1. Ba3(BO3)P in P63/mmc, (11-24)-oriented surface, from the bulk band edges: ML-hybrid DFT (HSE06) ionization potential (IP) 2.31 eV
2. Ti2O2(TeO3) in Aem2, (120) surface, from the bulk band edges: ML-hybrid DFT (HSE06) ionization potential (IP) 6.68 eV
3. Zn3Al2Te6 in C2, (100)-oriented surface, from the bulk band edges: ML-r2SCAN+rVV10 ionization potential (IP) 5.61 eV
4. SrNi2(PO4)2 in R-3, (0001)-oriented surface, from the bulk band edges: ML-hybrid DFT (HSE06) ionization potential (IP) 6.19 eV
5. Ba2PbF6 in Immm, (013)-oriented surface, from the bulk band edges: ML-hybrid DFT (HSE06) ionization potential (IP) 7.36 eV
6. BiMgF6 in R-3, (0001)-oriented surface, from the bulk band edges: ML-DFT (r2SCAN) ionization potential (IP) 8.55 eV
7. S2BeMoO6 in P21/c, (011)-oriented surface, from the bulk band edges: ML-r2SCAN+U ionization potential (IP) 6.80 eV
8. MoO3 in P21/c, (100) surface, from the bulk band edges: ML-DFT (r2SCAN) ionization potential (IP) 8.46 eV
9. Tl2ZrTe3 in C2/m, (100) surface, from the bulk band edges: ML-hybrid DFT (HSE06) ionization potential (IP) 3.72 eV
10. CsNdGeS4 in P31m, (2-1-12)-oriented surface, from the bulk band edges: ML-r2SCAN+rVV10 (remark: 4f levels left out) ionization potential (IP) 5.70 eV
11. YSbS3 in Pnma, (010)-oriented surface, from the bulk band edges: ML-DFT (r2SCAN) ionization potential (IP) 5.74 eV
12. CaBiSe2F in P4/nmm, (111)-oriented surface, from the bulk band edges: ML-r2SCAN+rVV10 ionization potential (IP) 5.08 eV
13. FeTaO4 in Cmcm, (112) surface, from the bulk band edges: ML-DFT (r2SCAN) ionization potential (IP) 7.53 eV
14. Ba3Ti2O5F4 in I4/mmm, (001)-oriented surface, from the bulk band edges: ML-hybrid DFT (HSE06) ionization potential (IP) 5.48 eV
15. lithium metavanadate (LiVO3) in Pnma, (011)-oriented surface, from the bulk band edges: ML-DFT (r2SCAN) ionization potential (IP) 8.73 eV
16. CoTaO4 in Cmcm, (023) surface, from the bulk band edges: ML-DFT (r2SCAN) ionization potential (IP) 7.40 eV